crystal & space group & case & method & remark & result \\
\hline
Cu & #194 & dilute Pt solute & ML-r²SCAN & - & dissolution energy from the elemental solute -0.53 eV \\
a-B$_{0.94}$Mg$_{0.06}$O$_{x}$N$_{y}$ (N/(N+O) = 0.06) & - & - & ML-r2SCAN+rVV10 & a learned potential made the glass & formation energy -2.46 eV atom⁻¹ \\
Rb$_{2}$SrAlGe$_{2}$ & #115 & - & ML-r²SCAN & - & B$_{0}$ 17.8 GPa \\
Hf$_{8}$Al$_{2}$Pb$_{2}$La$_{5}$ & #164 & - & ML-r²SCAN & - & predicted energy band gap 0.00 eV \\